Machine-learning estimates, not calculations

formula; space group; system; functional; remark; result
fluorite CaF2; -; Ca vacancy directly beside a single Lu atom replacing Ca; ML-predicted HSE06; shallow levels aren't counted; 0/-1 level relative to the VBM 1.53 eV
monoclinic HfO2; P21/c; Te on O's site next to interstitial vanadium (V, which isn't a vacancy); ML-predicted HSE06; shallow levels aren't counted; donor level (0/1+) above Ev 4.03 eV